Estimated by a model fitted to DFT

Formula  Symmetry  Case  Theory  Remark  Result
monoclinic HfO2  P21/c  Al on Hf's site next to Te on O's site  ML-HSE06 hybrid DFT  shallow levels aren't counted  (+3/+1) defect level above the top of the valence band 1.86 eV
HfSiO4  I41/amd  vacancy of Hf next to interstitial Cu  ML-estimated HSE06 hybrid DFT  shallow levels aren't counted  (+2/+1) defect level above the top of the valence band 0.57 eV
diamond cubic silicon  Fd-3m, cubic  Sb_Si–Na_i complex  surrogate HSE06 hybrid DFT  shallow levels aren't counted  (+2/0) defect level above the top of the valence band 0.98 eV
quartz (silicon dioxide)  P3221, trigonal  Sc_Si–Zr_Si complex  surrogate HSE06 hybrid DFT  shallow levels aren't counted  (+1/0) defect level above the top of the valence band 0.64 eV
HfZrO4  Pc  Al on Zr's site next to As on O's site, an ordered alloy  ML-predicted HSE06 hybrid DFT  shallow levels aren't counted  (+4/+2) defect level above the top of the valence band 2.17 eV
corundum (aluminum oxide)  -  Ca_Al–N_i complex  ML-estimated HSE06 hybrid DFT  shallow levels aren't counted  (0/-1) defect level above the top of the valence band 3.39 eV
beta-gallium(III) oxide  -  As_O–B_Ga complex  ML-predicted HSE06 hybrid DFT  shallow levels aren't counted  (+5/+3) defect level above the top of the valence band 1.17 eV
beta-silicon carbide  -  defect pair of a scandium-for-silicon substitution and vanadium at an interstitial site  ML-estimated HSE06 hybrid DFT  shallow levels aren't counted  (+2/+1) defect level above the top of the valence band 1.03 eV
wurtzite aluminum nitride  P63mc, hexagonal  P_Al–K_i complex  ML-predicted HSE06 hybrid DFT  shallow levels aren't counted  (+1/-1) defect level above the top of the valence band 4.23 eV
anatase titania  I41/amd, tetragonal  Al_Ti–Co_i complex  ML-HSE06 hybrid DFT  shallow levels aren't counted  (+3/+2) defect level above the top of the valence band 0.57 eV
wurtzite GaN  P63mc  Fe on Ga's site next to Hf on Ga's site  estimated HSE06 hybrid DFT  shallow levels aren't counted  (+1/0) defect level above the top of the valence band 2.14 eV
monoclinic zirconium dioxide  -  V_O–Fe_i complex  surrogate HSE06 hybrid DFT  shallow levels aren't counted  (+5/+4) defect level above the top of the valence band 1.07 eV